Rough figures, taken from calculations and perturbed at random.

When a copper tungsten sulfide/gallium selenide heterobilayer is treated with approximate r2SCAN+rVV10 with HSE06 band edges, the electron barrier from the lower sheet into the upper is -0.7 eV.
In the approximate r2SCAN+rVV10 with HSE06 band edges description of a magnesium iodide/hafnium disulfide heterobilayer, the electron barrier from the lower sheet into the upper is 2.1 eV.
At the approximate r2SCAN+rVV10 with HSE06 band edges level, the electron barrier from the lower sheet into the upper for a WSSe/zirconium disulfide heterobilayer is 1.92 eV.
Approximate r2SCAN+rVV10 with HSE06 band edges puts the electron barrier from the lower sheet into the upper for a tungsten ditelluride/platinum ditelluride heterobilayer at 0.02 eV.
Estimated electron barrier from the lower sheet into the upper for a tungsten diselenide/tin monosulfide heterobilayer (approximate r2SCAN+rVV10 with HSE06 band edges): about -0.5 eV.
The approximate r2SCAN+rVV10 with HSE06 band edges data give the electron barrier from the lower sheet into the upper for a PtSeTe/Mo0.75W0.25Se2 heterobilayer as 0.1 eV.
Note on BiOBr on In2Se3-oct: electron barrier from the lower sheet into the upper with approximate r2SCAN+rVV10 with HSE06 band edges is 0.69 eV.
The approximate r2SCAN+rVV10 with HSE06 band edges number for the electron barrier from the lower sheet into the upper of Mo0.5W0.5S2 on PtSeS is 0.43 eV.
Applied to PtSe2 on Sb2Te3, approximate r2SCAN+rVV10 with HSE06 band edges gives the electron barrier from the lower sheet into the upper as about 0.48 eV.
